| Compound | Symmetry | Functional | Remark | Result |
|---|---|---|---|---|
| GaLiN₂ | Cmcm, #63 | ML-DFT (r2SCAN) | - | effective mass of electrons 0.41 m₀ |
| MoHgO₄ | C2/c, #15 | ML-r2SCANh | without LO-TO splitting | highest-frequency Γ mode without LO–TO splitting 923 cm⁻¹ |